orthorhombic Ni14SbIrPd5 (Pnnm, No. 58) by ML-DFT (r2SCAN) → reflectance (λ = 633 nm) 68.0 %